formula & space group & case & functional & formation energy [eV] \\
\hline
BaB2Se4 & Cc & neutral B vacancy, B-rich & ML-r2SCAN meta-GGA & 1.89 \\
Sr3SnO (strontium tin oxide) & No. 107 & neutral V_O center, O-rich regime & ML-r2SCAN meta-GGA & 7.00 \\